Estimated by a model fitted to DFT

{"formula": "TaN(10-10) (P-6m2)/TmIn3(110)", "xc": "ML-r2SCAN+rVV10", "work of separation (WoS) [J/m^2]": 1.83}
{"formula": "Im-3m V(111) on Pm-3n Nb3Au(100)", "xc": "ML-r2SCAN+rVV10", "work of separation (WoS) [J/m^2]": 4.55}
{"formula": "CuTe(001)/Bi12GeO20(110)", "xc": "ML-r2SCAN+rVV10", "remark": "this method failed a lab check: work of separation", "work of separation (WoS) [J/m^2]": 0.23}
{"formula": "CaWO4(112) (scheelite structure) with a Ni(001) overlayer", "xc": "ML-r2SCAN+rVV10", "remark": "this method failed a lab check: a work of adhesion's change between two substrates", "interfacial cleavage energy [J/m^2]": 1.11}
{"formula": "P63mc MoN(11-20) on Pm-3m ZrRh3(111)", "xc": "ML-r2SCAN+rVV10", "work of separation (WoS) [J/m^2]": 4.36}
{"formula": "TiAl(001)/AgScO2(01-12)", "xc": "ML-r2SCAN+rVV10", "remark": "this method failed a lab check: work of separation", "work of separation (WoS) [J/m^2]": 3.04}
{"formula": "Au(100)/LaSeF(10-14)", "xc": "ML-r2SCAN+rVV10", "remark": "this method failed a lab check: work of separation", "work of separation (WoS) [J/m^2]": 1.05}
{"formula": "CoB(210)/HoN(100)", "xc": "ML-r2SCAN+rVV10", "remark": "this method failed a lab check: work of separation", "work of separation (WoS) [J/m^2]": 2.07}